Surrogate-model predictions

crystal & symmetry & system & method & remark & result \\
\hline
wurtzite aluminum nitride & - & vacancy–N complex (V_Al–Nᵢ) & ML-HSE06 & shallow levels aren't counted & double acceptor level (2−/−) above Ev 2.98 eV \\
m-zirconium oxide & - & Sn–F complex (Sn_Zr–Fᵢ) & ML-predicted HSE06 & shallow levels aren't counted & acceptor level (−/0) above Ev 1.27 eV \\
4H-silicon carbide & - & O–F complex (O_Si–Fᵢ) & ML-predicted HSE06 & shallow levels aren't counted & donor level (0/+) above Ev 1.76 eV \\
zincblende gallium(III) arsenide & - & Se–Na complex (Se_As–Naᵢ) & surrogate HSE06 & shallow levels aren't counted & transition level (0/2+) above Ev 1.18 eV \\
c-indium sesquioxide & - & Li–F complex (Li_In–Fᵢ) & ML-HSE06 & shallow levels aren't counted & donor level (0/+) above Ev 0.61 eV \\
beta-silicon nitride & - & Ag–K complex (Ag_Si–Kᵢ) & ML-estimated HSE06 & shallow levels aren't counted & donor level (0/+) above Ev 0.36 eV \\
alpha-aluminium oxide & - & Cl–Te complex (Cl_O–Te_O) & ML-HSE06 & shallow levels aren't counted & transition level (4+/5+) above Ev 0.16 eV \\
molybdenite (molybdenum(IV) sulfide) & P6₃/mmc, hexagonal & La–N complex (La_Mo–Nᵢ) & surrogate HSE06 & shallow levels aren't counted & double acceptor level (2−/−) above Ev 1.37 eV \\
monoclinic HfO2 & P21/c & N on O's site next to Sc on Hf's site & estimated HSE06 & shallow levels aren't counted & triple donor level (2+/3+) above Ev 1.5 eV \\
CaF2 & Fm-3m & As on F's site next to P on Ca's site & surrogate HSE06 & shallow levels aren't counted & transition level (5−/3−) above Ev 8.69 eV \\
cubic Sc2O3 & Ia-3 & Cd on Sc's site next to N on O's site & estimated HSE06 & shallow levels aren't counted & donor level (0/+) above Ev 2.28 eV \\
hexagonal lanthanum(III) oxide & - & Y atom occupying a La lattice site paired with vanadium in an interstitial position & ML-estimated HSE06 & shallow levels aren't counted & acceptor level (−/0) above Ev 4.65 eV \\
2H-tungsten diselenide & - & F–Cr complex (F_Se–Crᵢ) & ML-HSE06 & shallow levels aren't counted & double donor level (+/2+) above Ev 0.13 eV \\
alpha-quartz silicon dioxide & - & C–Se complex (C_Si–Se_O) & surrogate HSE06 & shallow levels aren't counted & transition level (2−/0) above Ev 7.14 eV \\
IGZO & P2/m, monoclinic & Ca–W complex (Ca_Zn–W_Zn), atomically ordered alloy & estimated HSE06 & shallow levels aren't counted & transition level (3+/4+) above Ev 1.57 eV \\
zincblende zinc(II) selenide & - & Be–O complex (Beᵢ–Oᵢ) & ML-predicted HSE06 & shallow levels aren't counted & transition level (0/2+) above Ev 2.01 eV \\
wurtzite GaN & P63mc & Zr on Ga's site next to interstitial N & ML-estimated HSE06 & shallow levels aren't counted & donor level (0/+) above Ev 1.7 eV \\
β-gallia & C2/m, monoclinic & As–Ga complex (As_O–Gaᵢ) & estimated HSE06 & shallow levels aren't counted & transition level (2+/4+) above Ev 1.32 eV \\
diamond cubic Si & Fd-3m & interstitial K next to interstitial vanadium (V, which isn't a vacancy) & ML-predicted HSE06 & shallow levels aren't counted & double donor level (+/2+) above Ev 0.6 eV \\
ordered Hf₀.₅Zr₀.₅O₂ & Pc, monoclinic & K–H complex (K_Hf–Hᵢ), atomically ordered alloy & ML-HSE06 & shallow levels aren't counted & donor level (0/+) above Ev 0.92 eV \\
rhombohedral lanthanum aluminum oxide & R3̄c, rhombohedral & F–Fe complex (F_O–Fe_Al) & ML-HSE06 & shallow levels aren't counted & triple donor level (2+/3+) above Ev 0.22 eV \\
cubic yttrium(III) oxide & Ia3̄, cubic & K–Mo complex (K_Y–Mo_Y) & estimated HSE06 & shallow levels aren't counted & acceptor level (−/0) above Ev 3.09 eV \\
zinc-blende InP & F-43m & Mg on In's site next to Na on In's site & estimated HSE06 & shallow levels aren't counted & double acceptor level (2−/−) above Ev 0.49 eV \\
zinc-blende ZnS & F-43m & Zn on S's site next to interstitial Li & estimated HSE06 & shallow levels aren't counted & transition level (3+/5+) above Ev 0.05 eV \\